Ti5Sn3/silicon(100) by ML-r2SCAN meta-GGA → interface energy 0.17 J/m²
erbium monosilicide/3C-SiC(110) by ML-r2SCAN meta-GGA → interface energy 2.21 J/m²